At the ML model of a dielectric-dependent hybrid with spin–orbit coupling level, the CaxPb1−xHfO3 (x = 0.5)/KNbxSb1−xO3 (x = 0.75) heterojunction on a (001) LaSc0.5In0.5O3 substrate (remark: this method failed a lab check) shows a valence band offset ΔEv (positive if lower in KNb0.75Sb0.25O3) of 0.95 eV. At the ML-r2SCAN meta-GGA level, Ag alloyed with I (T = 600 K) shows a Gibbs energy of GB segregation of -0.63 eV.